formula & symmetry & case & theory & work function [eV] \\
\hline
calcium zinc germanide (CaZn$_4$Ge$_3$) & P4/mmm & (001) slab & ML-r²SCAN & 3.40 \\
Ta$_8$PdCu intermetallic & R-3m & (10-11) slab & ML-r²SCAN & 4.05 \\